Calculated results with some random noise added

GaN, Ca(Ga)-Be(Ga) complex by approximate HSE06 (remark: the host may rearrange around Be_Ga–Ca_Ga(+1)) → pair binding energy for Be(Ga)^{0} + Ca(Ga)^{1+} → (Be(Ga)–Ca(Ga))^{1+} (isolated defects minus complex) 1.03 eV
4H-SiC, Sc(Si)-Cl(C) complex by approximate HSE06 → pair binding energy for Fermi level at the conduction band minimum (isolated defects minus complex) 0.84 eV
HfO2 (Pca2_1, orthorhombic), Ta(Hf)-Si(Hf) complex by approximate HSE06 (remark: the host may rearrange around Si_Hf–Ta_Hf(+3)) → pair binding energy for Si(Hf)^{1+} + Ta(Hf)^{1+} + h⁺ → (Si(Hf)–Ta(Hf))^{3+} (isolated defects minus complex) -0.03 eV
beta-Ga2O3, Zn(Ga)-In(Ga) complex by approximate HSE06 → pair binding energy for In(Ga)^{0} + Zn(Ga)^{1+} → (In(Ga)–Zn(Ga))^{1+} (isolated defects minus complex) -0.13 eV
monoclinic ZrO2 (P21/c), C on O's site next to Si on Zr's site by approximate HSE06 (remark: the host may rearrange around C_O(+4)) → pair binding energy for C(O)^{4+} + Si(Zr)^{0} → (C(O)–Si(Zr))^{4+} (isolated defects minus complex) 3.28 eV
AlN, Zn(Al)-Zn(Al) complex by approximate HSE06 → pair binding energy for Zn(Al)^{1-} + Zn(Al)^{0} → (Zn(Al)–Zn(Al))^{1-} (isolated defects minus complex) 0.26 eV
cubic Y2O3 (Ia-3), Al on Y's site next to F on O's site by approximate HSE06 → pair binding energy for Al(Y)^{0} + F(O)^{0} → (Al(Y)–F(O))^{0} (isolated defects minus complex) 0.45 eV
Si, O(i)-B(Si) complex by approximate HSE06 → pair binding energy for Fermi level at the conduction band minimum (isolated defects minus complex) 0.1 eV
beta-Si3N4, V(N)-P(Si) complex by approximate HSE06 (remark: P_Si–v_N can rearrange into a lower defect) → pair binding energy for P(Si)^{1-} + V(N)^{2-} → (P(Si)–V(N))^{3-} (isolated defects minus complex) 2.99 eV